Task: estimate the ML-r2SCAN with HSE06 band edges result for a B-on-O antisite in orthorhombic boron trioxide (space group #41) (under the most favorable growth conditions for the defect) (remark: further charges may be stable).
Answer: defect formation energy at mid-gap 4.38 eV

Q: What does ML-r2SCAN with HSE06 band edges give for substitutional Sn on the Bi site in triclinic Ca2BiV3O11 (space group #2) (under the most favorable growth conditions for the defect) (remark: further charges may be stable)?
A: The defect formation energy at mid-gap is 0.30 eV.

Q: What does an ML model of the study of a defect (r2SCAN, against HSE06's band edges) give for substitutional Cu on the Ga site in orthorhombic Mg2GaSbN4 (space group #31) (remark: further charges may be stable)?
A: The mid-gap defect formation energy in the most favourable chemical-potential limit is 3.08 eV.

Task: estimate the ML-r2SCAN with HSE06 band edges result for B on Si's site in Fe3Al2Si3 (space group P-1) (in the growth that favours it most) (remark: further charges may be stable).
Answer: defect formation energy at mid-gap 0.61 eV

Task: estimate the ML-r2SCAN+rVV10 with HSE06 band edges result for a Mn vacancy in orthorhombic MnSn2S3 (space group #62) (under the most favorable growth conditions for the defect) (remark: further charges may be stable).
Answer: defect formation energy at mid-gap 0.19 eV

Q: What does an ML model of the study of a defect (r2SCAN, against HSE06's band edges) give for the H interstitial in orthorhombic GaRhSe3 (space group #62) (remark: further charges may be stable)?
A: The mid-gap defect formation energy in the most favourable chemical-potential limit is 1.58 eV.

Q: What does an ML model of the study of a defect (r2SCAN, against HSE06's band edges, with one trapped carrier's self-interaction removed) give for the H interstitial in monoclinic Ti2SiO6 (space group #3) (remark: further charges may be stable)?
A: The mid-gap defect formation energy in the most favourable chemical-potential limit is -0.43 eV.

Q: What does ML-r2SCAN+rVV10 with HSE06 band edges give for Tb on Cu's site in BaCuScTe2Se (space group Cmcm) (in the growth that favours it most) (remark: further charges may be stable)?
A: The defect formation energy at mid-gap is 2.54 eV.

Q: What does ML-r2SCAN with HSE06 band edges give for substitutional Ru on the Sc site in orthorhombic ScGa2N3 (space group #31) (under the most favorable growth conditions for the defect) (remark: further charges may be stable)?
A: The defect formation energy at mid-gap is 2.33 eV.

Task: estimate the ML-r2SCAN+rVV10 with HSE06 band edges result for substitutional Si on the As site in cubic aluminum arsenide (space group #216) (under the most favorable growth conditions for the defect) (remark: further charges may be stable).
Answer: defect formation energy at mid-gap 0.73 eV

Q: What does ML-r2SCAN with HSE06 band edges give for substitutional O on the P site in orthorhombic Cd2GeP4 (space group #62) (under the most favorable growth conditions for the defect) (remark: further charges may be stable)?
A: The defect formation energy at mid-gap is 1.85 eV.

Task: estimate the ML model of the study of a defect (r2SCAN+rVV10, against HSE06's band edges) result for the H interstitial in trigonal germanium diiodide (space group #164) (remark: further charges may be stable).
Answer: mid-gap defect formation energy in the most favourable chemical-potential limit 1.69 eV

Q: What does an ML model of the study of a defect (r2SCAN, against HSE06's band edges) give for interstitial H in ZnMg3S4 (space group P3m1) (remark: further charges may be stable)?
A: The mid-gap defect formation energy in the most favourable chemical-potential limit is 1.82 eV.

Task: estimate the ML-r2SCAN+rVV10 with HSE06 band edges result for a S interstitial in cubic ordered Cd0.75Zn0.25S (space group #215) (under the most favorable growth conditions for the defect) (remark: further charges may be stable).
Answer: defect formation energy at mid-gap 1.55 eV

Task: estimate the ML model of the study of a defect (r2SCAN, against HSE06's band edges, with one trapped carrier's self-interaction removed) result for the H interstitial in hexagonal MgZr3Hf3O13 (space group #173) (remark: further charges may be stable).
Answer: mid-gap defect formation energy in the most favourable chemical-potential limit 0.72 eV

Q: What does ML-r2SCAN+rVV10 with HSE06 band edges give for a Ce vacancy in tetragonal CeS3 (space group #113) (under the most favorable growth conditions for the defect) (remark: further charges may be stable)?
A: The defect formation energy at mid-gap is 1.93 eV.

Q: What does ML-r2SCAN with HSE06 band edges give for S on Cl's site in Hg2P3Cl (space group C2/c) (in the growth that favours it most) (remark: further charges may be stable)?
A: The defect formation energy at mid-gap is 0.68 eV.

Q: What does ML-r2SCAN+rVV10 with HSE06 band edges give for a Se vacancy in monoclinic ordered Hf0.5Zr0.5Se2 (space group #10) (under the most favorable growth conditions for the defect) (remark: further charges may be stable)?
A: The defect formation energy at mid-gap is 1.04 eV.

Q: What does ML-r2SCAN+rVV10 with HSE06 band edges give for substitutional F on the Te site in tetragonal ordered Cd0.75Zn0.25Te (space group #121) (under the most favorable growth conditions for the defect) (remark: further charges may be stable)?
A: The defect formation energy at mid-gap is 1.51 eV.

Q: What does ML-r2SCAN+rVV10 with HSE06 band edges give for substitutional Sr on the Ga site in cubic ordered In0.75Ga0.25As (space group #215) (under the most favorable growth conditions for the defect) (remark: further charges may be stable)?
A: The defect formation energy at mid-gap is 2.36 eV.

Q: What does ML-r2SCAN with HSE06 band edges give for substitutional Cr on the Hf site in hexagonal Hf2N2Se (space group #194) (under the most favorable growth conditions for the defect) (remark: further charges may be stable)?
A: The defect formation energy at mid-gap is 2.09 eV.

Task: estimate the ML-r2SCAN with HSE06 band edges result for Cu vacancy in CuAl3As2Se2 (space group P-4m2) (in the growth that favours it most) (remark: further charges may be stable).
Answer: defect formation energy at mid-gap -0.03 eV

Task: estimate the ML-r2SCAN with HSE06 band edges result for an O vacancy in hexagonal RaHfSi3O9 (space group #188) (under the most favorable growth conditions for the defect) (remark: further charges may be stable).
Answer: defect formation energy at mid-gap 1.25 eV

Task: estimate the ML-r2SCAN with HSE06 band edges result for Si vacancy in Ba3SrSi2 (space group P-4m2) (in the growth that favours it most) (remark: further charges may be stable).
Answer: defect formation energy at mid-gap 0.12 eV

Q: What does ML-r2SCAN+rVV10 with HSE06 band edges give for a Se-on-Te antisite in orthorhombic Ag2GeTe2Se (space group #36) (under the most favorable growth conditions for the defect) (remark: further charges may be stable)?
A: The defect formation energy at mid-gap is 0.04 eV.

Q: What does ML-r2SCAN with HSE06 band edges give for Li on Zn's site in BaZnO2 (space group P3121) (in the growth that favours it most) (remark: further charges may be stable)?
A: The defect formation energy at mid-gap is -0.09 eV.

Task: estimate the ML-r2SCAN with HSE06 band edges result for substitutional Nd on the La site in trigonal lanthana (space group #164) (under the most favorable growth conditions for the defect) (remark: further charges may be stable).
Answer: defect formation energy at mid-gap 0.23 eV

Task: estimate the ML-r2SCAN+rVV10 with HSE06 band edges result for Se vacancy in K3VSe3Te (space group R3m) (in the growth that favours it most) (remark: further charges may be stable).
Answer: defect formation energy at mid-gap 1.54 eV

Task: estimate the ML-r2SCAN with HSE06 band edges result for substitutional Te on the Sb site in monoclinic bismuth antimonate (space group #15) (under the most favorable growth conditions for the defect) (remark: further charges may be stable).
Answer: defect formation energy at mid-gap 0.11 eV

Q: What does an ML model of the study of a defect (r2SCAN, against HSE06's band edges) give for the Na interstitial in monoclinic Al2Ge2O7 (space group #15) (remark: further charges may be stable)?
A: The mid-gap defect formation energy in the most favourable chemical-potential limit is 0.33 eV.

Q: What does ML-r2SCAN with HSE06 band edges give for an O vacancy in monoclinic MgZr4O9 (space group #12) (under the most favorable growth conditions for the defect) (remark: further charges may be stable)?
A: The defect formation energy at mid-gap is -1.34 eV.

Task: estimate the ML-r2SCAN+rVV10 with HSE06 band edges result for Si vacancy in ZnSiAs2 (space group C2/c) (in the growth that favours it most) (remark: further charges may be stable).
Answer: defect formation energy at mid-gap 1.63 eV